ML estimates for real and hypothetical materials (not calculations).

Calculations on ZrMg2Ga2 in C222 with ML-r2SCAN yield a lowest plasmon excitation energy of 14.3 eV.
With ML-r2SCAN, we obtain for ZrCuV in No. 12 a lowest plasmon excitation energy of 15.2 eV.